Machine-learning estimates, not calculations

sapphire (Al2O3), Lu_Al substitution next to magnesium on the aluminum site; ML-HSE06; association energy for Lu_Al(0) + Mg_Al(-1) → Lu_Al–Mg_Al(-1) 0.03 eV
4H-SiC, Sn on Si's site next to interstitial N; estimated HSE06 (remark: shallow levels aren't counted); ε(0/-1) above the valence band maximum 1.88 eV
wurtzite AlN, Ba substituting for Al next to Zn occupying one Al site; ML-HSE06; binding energy (attraction positive) for Ba_Al(-1) + Zn_Al(-1) → Ba_Al–Zn_Al(-2) -0.41 eV
InGaZnO4 in P2/m, 1NN complex of S on the O sublattice with the Li-on-Zn substitution, an ordered alloy; ML-estimated HSE06; pair binding energy at total charge +4 2.22 eV
zinc-blende InP in F-43m, sodium at an indium site paired with sodium in place of one indium atom; estimated HSE06; reaction energy gain for Na_In(-1) + Na_In(-1) → Na_In–Na_In(-2) 0.3 eV
bulk hexagonal BN, Mo on the B site paired with O at a N site; estimated HSE06; binding energy with the Fermi level at the conduction band's bottom 3.14 eV
α-quartz SiO2, Sn replacing a Si atom paired with Sn replacing a Si atom; ML-HSE06; binding energy (positive if they attract) (Sn_Si(0) + Sn_Si(0) + h⁺ → Sn_Si–Sn_Si(+1)) -0.09 eV
Hf0.5Zr0.5O2 in hafnia's polar orthorhombic form, with Hf and Zr in alternate (001) planes, nearest-neighbour pair of the O_Zr substitutional defect and a single Sc atom replacing Zr; surrogate HSE06 (remark: shallow levels aren't counted); ε(-5/-6) referenced to the valence band edge 5.39 eV
zinc-blende BAs, complex of the Na-on-B substitution and a single Nb atom replacing B at nearest-neighbour separation; ML-predicted HSE06 (remark: shallow levels aren't counted); transition level above valence band (0/-1) 1.27 eV
zinc-blende CdTe, Hf on Cd's site next to interstitial H; ML-HSE06; binding energy (positive if they attract) (Hf_Cd(+2) + H_i(-1) → Hf_Cd–H_i(+1)) 1.11 eV
zinc-blende GaP, nearest-neighbor pair of interstitial Na and a vacancy on the Ga site; ML-predicted HSE06 (remark: shallow levels aren't counted); depth of the 0/-1 level below the CBM 1.92 eV
germanium, Ta interstitial in the +1 charge state; surrogate HSE06; migration enthalpy 1.62 eV
Ga2O3, As_O–V_O pair in charge state -1, β-phase; estimated r2SCAN; migration energy 3.74 eV
HfO2, -4 state of vacancy-assisted C on Hf sites (with V_Hf), monoclinic; estimated HSE06; long-range migration barrier 3.83 eV
CuAu-type InGaAs2, P_As-Te_As complex, an ordered alloy; ML-HSE06; binding energy (attraction positive) for P_As(0) + Te_As(+1) → P_As–Te_As(+1) 0.01 eV
monoclinic ZrO2, Fe_Zr-H_i complex; surrogate HSE06 (remark: shallow levels aren't counted); transition level above valence band (+1/0) 1.05 eV
beta-Si3N4, sulfur replacing a nitrogen atom next to a zirconium atom occupying a silicon site; ML-HSE06 (remark: shallow levels aren't counted); transition level above valence band (0/-1) 4.37 eV
wurtzite ZnO in P63mc, complex of an Y atom occupying a Zn site and a Li interstitial; estimated HSE06; binding energy (positive if they attract) (Y_Zn(+1) + Li_i(+1) → Y_Zn–Li_i(+2)) -0.39 eV
zircon (ZrSiO4), nearest-neighbor pair of a cobalt atom at an interstitial site and a zirconium atom occupying an oxygen site; ML-predicted HSE06; binding energy of the neutral pair 1.99 eV
quartz-type GeO2, Al on Ge's site next to Cl on O's site; ML-HSE06; binding energy (positive if they attract) (Al_Ge(+1) + Cl_O(+1) → Al_Ge–Cl_O(+2)) 0.14 eV
B1 MgO, gallium replacing an oxygen atom paired with a beryllium interstitial; ML-HSE06; binding energy (positive if they attract) (Ga_O(+1) + Be_i(+2) → Ga_O–Be_i(+3)) -0.14 eV
wurtzite GaN, nearest-neighbor pair of hafnium on the gallium site and germanium at a gallium site; ML-HSE06 (remark: shallow levels aren't counted); location of ε(+2/0) above the valence band edge 3.19 eV
cubic In2O3, Y in place of one In atom beside Be in place of one In atom; ML-HSE06 (remark: shallow levels aren't counted); 0/-1 level relative to the VBM 1.24 eV
BeO in P63mc, migration of interstitial W, wurtzite, charge 0; ML-estimated r2SCAN; migration barrier 1.76 eV